| formula | space group | theory | hole mass [m_e] |
|---|---|---|---|
| NiFeCa2Ra2F12 | P-1, no. 2 | ML-r2SCAN meta-GGA | 48 |
| CrSrF5 | P2_12_12_1, no. 19 | ML-r2SCAN+U | 35 |
| BiGdTeO6 | P312, no. 149 | ML-r2SCAN meta-GGA | 1.0 |
| Hf4Co2MgO12 | C2, no. 5 | ML-r2SCAN+U+rVV10 | 7 |
| BaV2F6 | P-31m | ML-r2SCAN+U | 26 |
| Ar3K2TiSe7S2 | Cmcm, no. 63 | ML-r2SCAN+rVV10 | 1.0 |
| Zn2Cd2Te3Se | Cmm2, no. 35 | ML-r2SCAN meta-GGA | 0.5 |
| K3(Ga12H12)Br | R-3m | ML-r2SCAN meta-GGA | 0.7 |
| GaF6 | Pnma, no. 62 | ML-r2SCAN+rVV10 | 12 |
| C9H12BIO5 | P-1, no. 2 | ML-r2SCAN+rVV10 | 6 |
| Pt3Sn3Ca3BaO13 | P-3, no. 147 | ML-r2SCAN meta-GGA | 2.6 |
| Cu5FeO4 | P-1 | ML-r2SCAN+U | 4 |
| YRb3F6 | C2/m, no. 12 | ML-r2SCAN meta-GGA | 13 |
| Rh2PdNa2S6 | C2/m, no. 12 | ML-r2SCAN meta-GGA | 2.0 |
| AcHSe | P6_3/mmc, no. 194 | ML-r2SCAN meta-GGA | 0.9 |
| Fe3AlRb4F16 | P1, no. 1 | ML-r2SCAN+rVV10 | 25 |
| VHfCrO6 | P2_12_12_1, no. 19 | ML-r2SCAN+U | 7 |
| V6Ni3B6P2O23 | P21/c | ML-r2SCAN+U | 23 |
| AlHfTeO5 | P-1, no. 2 | ML-r2SCAN meta-GGA | 2.3 |
| HfHgS2 | P3m1, no. 156 | ML-r2SCAN+rVV10 | 0.5 |
| Pu2PI2Br3ClF3 | P-1 | ML-r2SCAN+rVV10 | 18 |
| Ti13Ba2O22 | P2_1, no. 4 | ML-r2SCAN+U | 16 |
| Ti2SrNiO6 | Cc, no. 9 | ML-r2SCAN+U | 5 |
| WFe3CsF15 | P321, no. 150 | ML-r2SCAN+U | 24 |
| CaAcTi2O6 | Pc | ML-r2SCAN+U | 3 |
| Y4K4B2Te2S15 | C2/m, no. 12 | ML-r2SCAN+rVV10 | 2.5 |
| C5H5PCl2 | P2_1/m, no. 11 | ML-r2SCAN+rVV10 | 4 |
| MoRb2F6 | Ima2, no. 46 | ML-r2SCAN+U | 27 |
| Ag2CaF8 | P4/mcc, no. 124 | ML-r2SCAN meta-GGA | 4 |
| Ag5AlS4 | Pc | ML-r2SCAN+rVV10 | 1.3 |
| Ga2AlCs9Sb6 | Ibam, no. 72 | ML-r2SCAN+rVV10 | 1.6 |
| Rb2HfTe5 | I4/mcm | ML-r2SCAN+rVV10 | 0.6 |